Learned estimates of DFT results for known or invented materials (not calculations):

[ML-r²SCAN+rVV10] SnPS3 [R-3], (01-12)-oriented surface: E_vac − E_VBM = 5.7 eV
[ML-r²SCAN+rVV10] ZnAlPS [Cc], (010)-oriented surface: E_vac − E_VBM = 6.0 eV
[ML-r²SCAN+rVV10] In2Mo6Se7 [R3], (3-1-24)-oriented surface: E_vac − E_VBM = 5.0 eV
[ML-r²SCAN+rVV10] TiO(SO4) [Pnma], (110)-oriented surface: E_vac − E_VBM = 8.7 eV
[ML-r²SCAN+rVV10] Mn3In2BiI9 [I4/mmm], (107)-oriented surface: E_vac − E_VBM = 5.5 eV
[ML-r²SCAN+rVV10] Mg2ZnCd6Te6Se3 [P1], (001) surface: E_vac − E_VBM = 5.8 eV
[ML-r²SCAN+rVV10] TiZrO4 [R-3m], (01-12)-oriented surface: E_vac − E_VBM = 7.6 eV
[ML-r²SCAN] Zn3MgPt2O8 [P-3m1], (01-13) surface: E_vac − E_VBM = 5.5 eV
[ML-r²SCAN] Al4SiAs2Te [I-4], (211)-oriented surface: E_vac − E_VBM = 5.2 eV
[ML-r²SCAN] TlVO3 [Pnma], (011)-oriented surface: E_vac − E_VBM = 6.4 eV
[ML-r²SCAN+rVV10] CdAl2S4 [Pnma], (011)-oriented surface: E_vac − E_VBM = 6.6 eV
[ML-r²SCAN] Ca3Ga(BO3)3 [R-3], (10-11)-oriented surface: E_vac − E_VBM = 5.9 eV
[ML-r²SCAN+rVV10] KSbSe2 [Pbcm], (100)-oriented surface: E_vac − E_VBM = 5.1 eV
[ML-r²SCAN+U] CdVSiO4 [Imma], (001)-oriented surface: E_vac − E_VBM = 4.0 eV
[ML-r²SCAN+rVV10] InGa2I3 [I4/mmm], (111)-oriented surface: E_vac − E_VBM = 4.9 eV
[ML-r²SCAN] Be2Al2ZnB4O12 [Pc], (10-1)-oriented surface: E_vac − E_VBM = 6.9 eV
[ML-r²SCAN] NiTiI6 [R-3], (01-12)-oriented surface: E_vac − E_VBM = 6.2 eV
[ML-r²SCAN+rVV10] BeGaAsTe [Pmn2_1], (010)-oriented surface: E_vac − E_VBM = 5.1 eV
[ML-r²SCAN+rVV10] CaIn2S4 [I-42m], (103) surface: E_vac − E_VBM = 6.3 eV
[ML-r²SCAN] Mg5PtI12O36 [P-1], (1-10)-oriented surface: E_vac − E_VBM = 6.2 eV
[ML-r²SCAN] Sr3AlO5 [Pnma], (011)-oriented surface: E_vac − E_VBM = 4.2 eV
[ML-r²SCAN] SbBC2 [P-4m2], (110)-oriented surface: E_vac − E_VBM = 5.0 eV
[ML-r²SCAN+rVV10] TlRuF5 [C2/c], (010)-oriented surface: E_vac − E_VBM = 6.3 eV
[ML-r²SCAN+rVV10] Sr2SeF2 [I4/mmm], (001) surface: E_vac − E_VBM = 6.1 eV